the RhTi/amorphous ZrO₂ interface, with 2 interfacial O atoms per nm² was studied in ML-r²SCAN (remark: a learned potential made the glass), where its work of adhesion Wad for rigid separation equals 3.77 J/m^2.

Within ML-r²SCAN+rVV10, Br₂SSe₄SiW (P3̄m1) is found to have an electron band mass of 0.77 mₑ.